A fitted model's guesses for possibly hypothetical materials

When the amorphous SiO2/HfO2 interface modified by an oxide layer of 75 at.% Lu and 25 at.% Ba on a cation basis is calculated with ML-r²SCAN (remark: a learned potential made the glass; this method failed a lab check; the HfO2 is largely crystalline), the threshold shift is -0.58 V.

When amorphous SiO2/HfO2 with an oxide layer of 50% Eu and 50% Gd is calculated with ML-r²SCAN (remark: a learned potential made the glass; this method failed a lab check; the HfO2 is largely crystalline), the threshold shift is -0.45 V.

When the amorphous SiO2/HfO2 interface modified by an oxide layer of 50 at.% B and 50 at.% V on a cation basis is calculated with ML-r²SCAN (remark: a learned potential made the glass; this method failed a lab check; the HfO2 is largely crystalline), the threshold shift is -0.19 V.

When amorphous SiO2/HfO2 with an oxide layer of 75% Ce and 25% Ti is calculated with ML-r²SCAN (remark: a learned potential made the glass; this method failed a lab check; the HfO2 is largely crystalline), the threshold shift is -0.45 V.

We ran ML-r²SCAN on the amorphous SiO2/HfO2 interface modified by an oxide layer of 75 at.% Nb and 25 at.% Nd on a cation basis (remark: a learned potential made the glass; this method failed a lab check; the HfO2 is largely crystalline) and found that its threshold shift is -0.24 V.

We ran ML-r²SCAN on amorphous SiO2/HfO2 with an oxide layer of 75% Sn and 25% Eu (remark: a learned potential made the glass; this method failed a lab check; the HfO2 is largely crystalline) and found that its threshold shift is -0.12 V.

We ran ML-r²SCAN on the amorphous SiO2/HfO2 interface modified by an oxide layer of 50 at.% Tb and 50 at.% W on a cation basis (remark: a learned potential made the glass; this method failed a lab check; the HfO2 is largely crystalline) and found that its threshold shift is -0.23 V.

We ran ML-r²SCAN on amorphous SiO2/HfO2 with an oxide layer of 50% La and 50% Nb, at 10.9×10¹⁴ cations/cm² (remark: a learned potential made the glass; this method failed a lab check; the HfO2 is largely crystalline) and found that its threshold shift is -0.37 V.

When the amorphous SiO2/HfO2 interface modified by an oxide layer of 75 at.% Lu and 25 at.% Pm on a cation basis is calculated with ML-r²SCAN (remark: a learned potential made the glass; this method failed a lab check; the HfO2 is largely crystalline), the threshold shift is -0.31 V.

We ran ML-r²SCAN on the amorphous SiO2/HfO2 interface modified by an oxide layer of 75 at.% Ti and 25 at.% U on a cation basis (remark: a learned potential made the glass; this method failed a lab check; the HfO2 is largely crystalline) and found that its threshold shift is -0.18 V.

When amorphous SiO2/HfO2 with an oxide layer of Sn is calculated with ML-r²SCAN (remark: a learned potential made the glass; this method failed a lab check; the HfO2 is largely crystalline), the threshold shift is -0.02 V.

We ran ML-r²SCAN on a-SiO2/NbO_x/a-HfO2 (10.9×10¹⁴ Nb atoms/cm² in the interlayer) (remark: a learned potential made the glass; this method failed a lab check; the HfO2 is largely crystalline) and found that its threshold shift is -0.24 V.

When the amorphous SiO2/HfO2 interface modified by an oxide layer of 75 at.% Ca and 25 at.% Ba on a cation basis is calculated with ML-r²SCAN (remark: a learned potential made the glass; this method failed a lab check; the HfO2 is largely crystalline), the threshold shift is -1.05 V.

We ran ML-r²SCAN on the amorphous SiO2/HfO2 interface modified by an oxide layer of 75 at.% Ba and 25 at.% Be on a cation basis (remark: a learned potential made the glass; this method failed a lab check; the HfO2 is largely crystalline) and found that its threshold shift is -1.16 V.

When amorphous SiO2/HfO2 with an oxide layer of 75% Sr and 25% Ho is calculated with ML-r²SCAN (remark: a learned potential made the glass; this method failed a lab check; the HfO2 is largely crystalline), the threshold shift is -0.99 V.

We ran ML-r²SCAN on the amorphous SiO2/HfO2 interface modified by an oxide layer of 75 at.% Sn and 25 at.% Ge on a cation basis (remark: a learned potential made the glass; this method failed a lab check; the HfO2 is largely crystalline) and found that its threshold shift is -0.04 V.